Surrogate-model predictions

Crystal; Symmetry; System; Functional; Remark; Triple donor level (+3/+2) above Ev [eV]
beta-Ga2O3; C2/m; Cr–Cu complex (Cr_i–Cu_i); estimated DFT-HSE06; shallow levels aren't counted; 2.44